## RaCa2MoCO8 (#146)
ML-DFT-r2SCAN results
CBM effective mass: 5.9 m_e

## Rb4TeMo2S4O5 (#147)
ML-r2SCAN+rVV10 results
CBM effective mass: 3.4 m_e

## RbNH2TeO3 (#57)
ML-DFT-r2SCAN results
CBM effective mass: 0.71 m_e

## LaTaON2 (#69)
ML-DFT-r2SCAN results
CBM effective mass: 0.39 m_e

## CaAl2SiO6 (#13)
ML-DFT-r2SCAN results
CBM effective mass: 0.46 m_e

## LiTbO2 (P21/c)
ML-r2SCAN+rVV10 results
CBM effective mass: 0.57 m_e

## Y(SH)2Cl (#11)
ML-r2SCAN+rVV10 results
CBM effective mass: 0.88 m_e

## BaGa2Nd2O7 (#2)
ML-DFT-r2SCAN results
CBM effective mass: 0.48 m_e

## NaClF2 (#166)
ML-DFT-r2SCAN results
CBM effective mass: 0.97 m_e

## RbKHgF6 (#156)
ML-DFT-r2SCAN results
CBM effective mass: 10.1 m_e

## α-Zn3(BO3)(PO4)
ML-DFT-r2SCAN results
CBM effective mass: 0.44 m_e

## Lu3Ga5O12 garnet
ML-DFT-r2SCAN results
CBM effective mass: 0.33 m_e

## C20H16F2N4O8Pt (#2)
ML-r2SCAN+rVV10 results
CBM effective mass: 7.4 m_e

## LaCuS2 (#156)
ML-DFT-r2SCAN results
CBM effective mass: 1.00 m_e

## Ca7ThTlSe9Cl8 (#121)
ML-r2SCAN+rVV10 results
CBM effective mass: 1.08 m_e

## Ba2Sr4Ge3Sb3P3 (#11)
ML-r2SCAN+rVV10 results
CBM effective mass: 0.40 m_e